Estimates, from a fitted model

If I recall correctly, Zr₃.₂₅Hf₀.₇₅O₃N has an ML-estimated atomic volume of 12.64 Å³.

The ML-estimated atomic volume Ω of EuI3O9 is of order 15.41 Å^3.

Reminder to self: ML-estimated average atomic volume of LaMgAs = 24.6 Å³.

The ML-estimated mean atomic volume of Y₂MgMnO₆ is of order 10.46 Å^3.